Please note that all values here are machine-learned estimates of the indicated method's results, not actual calculations or measurements. Some random noise has been added.

Going by ML-HSE06 hybrid DFT, the binding energy of the complex (neutral defects, energy cost of separating the pair) for the complex formed by Au replacing Si and an interstitial vanadium atom in zinc-blende Si0.5Ge0.5 (an ordered alloy) should be 1.7 eV.
At the ML-HSE06 hybrid DFT level, the pairing energy (> 0 is attractive) for neutral pair from neutral constituents for a pair made of a substitutional Be atom and an interstitial vanadium atom in Si-I is about 2.5 eV.
Modelling the Ta_Ge–B_i complex in diamond-cubic germanium with ML-HSE06 hybrid DFT, one finds that the pairing energy (neutral defects, positive = bound) is about 1.75 eV.
With ML-HSE06 hybrid DFT, the association energy (neutral defects, energy cost of separating the pair) for a substitutional W atom adjacent to a substitutional Pt atom in Si-I is about 1.0 eV.
For a monovacancy with one Se and three Sn substituted in its first shell in diamond cubic Si (Fd-3m), ML-HSE06 hybrid DFT gives the total binding energy (neutral cluster relative to all its separate neutral parts, positive if bound) as 5.00 eV.
For reference, the ML-HSE06 hybrid DFT pair binding energy (isolated defects minus complex) for neutral defects for a N(Ge)-Pd(Ge) pair in diamond-cubic germanium is 1.46 eV.
ML-HSE06 hybrid DFT binding energy (positive = bound) for neutral defects for Cu on Si's site next to interstitial Hf in zinc-blende SiGe (F-43m, an ordered alloy): 2.47 eV.
ML-HSE06 hybrid DFT | a boron–niobium defect pair (BSi–NbSi) in zinc-blende SiGe (ordered mixed crystal) | E_bind (neutral pair from neutral constituents, energy cost of separating the pair) | 1.01 eV
Applied to a vacancy whose nearest neighbours include one Zn and three S in Si (remark: all defects neutral), ML-HSE06 hybrid DFT gives the total cluster binding energy as 9.75 eV.
At the ML-HSE06 hybrid DFT level, the complex binding energy (positive means attraction) for neutral defects for W replacing Ge neighboring the Mn interstitial (W_Ge–Mn_i) in zinc-blende Si0.5Ge0.5 (F-43m, No. 216, long-range-ordered alloy) is 2.0 eV.
The ML-HSE06 hybrid DFT prediction for the complex binding energy (neutral pair from neutral constituents, isolated defects minus complex) of a zinc substitutional adjacent to a palladium substitutional in diamond cubic Si is about 1.2 eV.
ML-HSE06 hybrid DFT total vacancy-dopant binding energy for a dopant-vacancy complex of composition Te2V in diamond-cubic Ge (remark: all defects neutral): 4.8 eV.
With ML-HSE06 hybrid DFT, the binding energy (neutral defects, energy cost of separating the pair) for Ag on Si's site next to interstitial H in zinc-blende SiGe (F-43m, an ordered alloy) is about 1.9 eV.
For the pair binding energy (neutral pair from neutral constituents, positive means attraction) for Ru on Ge's site next to interstitial Nb in zinc-blende SiGe (F-43m, an ordered alloy), the ML-HSE06 hybrid DFT value is about 1.8 eV.
Next is the complex formed by a substitutional Zr impurity and the Nb interstitial in diamond cubic silicon, where ML-HSE06 hybrid DFT puts the E_bind (positive means attraction) for neutral defects at 1.37 eV.
We consider the complex formed when the Cu_i defect joins a cluster of four Be substituted next to a vacancy in Si (silicon), for which the ML-HSE06 hybrid DFT sequential binding energy (energy with which the preformed neutral cluster holds one further neutral interstitial) is 1.94 eV.
Modelling interstitial sodium paired with a substitutional tantalum atom in silicon (Si) with ML-HSE06 hybrid DFT, one finds that the binding energy (positive if they attract) (between neutral defects) is about 1.8 eV.
The binding energy Eb (positive = bound) for neutral defects that ML-HSE06 hybrid DFT assigns to the Mg_Si–Sc_i center in zinc blende Si0.5Ge0.5 (long-range-ordered alloy) is 2.07 eV.
